Estimated by a model fitted to DFT

estimated r²SCAN+rVV10 run on Fdd2 Y3Ge5(001) on P-6m2 WN(0001) finished: work of separation W_sep = 3.76 J/m2
estimated r²SCAN+rVV10 run on Fm-3m Pd(100) covered by P63/mmc Co(0001) finished: work of separation W_sep = 3.81 J/m2
estimated r²SCAN+rVV10 run on P4/nmm InBi(001) on P4/mbm KAlF4(001) (remark: this method failed a lab check: work of separation) finished: work of separation W_sep = 0.22 J/m2
estimated r²SCAN+rVV10 run on In(101) on top of TaC(110) (remark: this method has passed no lab check, and failed one on pairs that react) finished: work of separation W_sep = 2.52 J/m2
estimated r²SCAN+rVV10 run on I41/amd YPO4(110) covered by Fm-3m NaBr(100) finished: work of separation W_sep = 0.41 J/m2
estimated r²SCAN+rVV10 run on P63/mmc PdTe(0001) covered by Pm-3m LuMg(100) finished: work of separation W_sep = 4.03 J/m2
estimated r²SCAN+rVV10 run on I4/mmm In(110) on Cmc21 Rb2S3(110) (remark: this method failed a lab check: work of separation) finished: work of separation W_sep = 0.32 J/m2
estimated r²SCAN+rVV10 run on Fm-3m InTe(100) covered by Fm-3m ThSe(100) finished: work of separation W_sep = 1.62 J/m2
estimated r²SCAN+rVV10 run on Pca21 Bi2MoO6(100) on Pbca PdS2(001) finished: work of separation W_sep = 0.45 J/m2
estimated r²SCAN+rVV10 run on P4/mmm NbIr(101) covered by Cmcm LaRh(010) finished: work of separation W_sep = 2.57 J/m2
estimated r²SCAN+rVV10 run on Fm-3m TiN(100) on P21/c Co2Al9(001) finished: work of separation W_sep = 2.58 J/m2
estimated r²SCAN+rVV10 run on Pnma CaSnO3(100) covered by P-43m Cu3NbSe4(110) finished: work of separation W_sep = 0.93 J/m2
estimated r²SCAN+rVV10 run on F-43m YPtSb(110) on Fm-3m NaF(100) finished: work of separation W_sep = 0.63 J/m2
estimated r²SCAN+rVV10 run on P63/mmc ScTe(10-10) covered by I4/mcm Zr2Si(101) finished: work of separation W_sep = 1.12 J/m2
estimated r²SCAN+rVV10 run on P63/mmc GaSe(0001) covered by P6/mmm LaZn5(10-10) (remark: this method failed a lab check: work of separation) finished: work of separation W_sep = 0.67 J/m2
estimated r²SCAN+rVV10 run on P63/mmc Dy(10-11) on I4/m Ta4N5(001) finished: work of separation W_sep = 3.01 J/m2